We used a machine-learned model to estimate what the named method would give for every value below; these are not calculations or measurements. Some random noise has been added.

For a dopant-vacancy complex of composition Be4V in diamond cubic Si (Fd-3m) with hydrogen at an interstitial site attached (remark: all defects neutral), the interstitial trapping energy at the surrogate hybrid DFT (HSE06) level of theory is 1.83 eV.
Surrogate DFT (r2SCAN) puts the interfacial dopant segregation energy for the bismuth-on-Si substitution at the interface between VN (rock salt) and Si(110) (remark: an idealized interface) at about -1.0 eV.
For reference, the surrogate hybrid DFT (HSE06) binding energy Eb (neutral pair from neutral constituents, positive means attraction) for a Ti atom occupying a W lattice site paired with a H atom occupying a Se lattice site (TiW–HSe) in 2H-tungsten(IV) selenide is about 0.7 eV.
For a single Ge3AlV defect in diamond cubic Si (Fd-3m) (remark: all defects neutral), the cumulative binding energy expected from surrogate hybrid DFT (HSE06) is 2.9 eV.
The value we adopt for the surrogate DFT (r2SCAN) relaxed interfacial work of separation of rock salt-structured TiC(001) covered first with an amount of carbon equivalent to 0.40 ML and then with CoAl(110) (remark: not checked against measurements) is 3.66 J/m2.
At the surrogate DFT (r2SCAN) level, the relaxed work of separation (cost per unit area of detaching the film, with the impurity on the more favourable face) for the Bi(0001)/fluorite-structured CoSi2(110) stack with 4.2e14 atoms/cm² of nitrogen between the layers (remark: not checked against measurements) is 0.6 J/m2.
Here the neutral-pair binding energy (positive when the pair is more stable than its separate neutral parts) for a defect pair in 1L WSe2 with an added chlorine atom on top of the layer next to a single titanium adatom is given by surrogate hybrid DFT (HSE06) as about 4.0 eV.
Question: For Cu(001) on TiO2-ended cubic perovskite-structured BaTiO3(001) with 10.1 oxygen atoms per square nanometre where the two meet (remark: not checked against measurements), what is the work of adhesion (energy per area to part the interface into relaxed surfaces, leaving the impurity where the energy is lower) in surrogate DFT (r2SCAN)? Answer: about 0.85 J/m2.
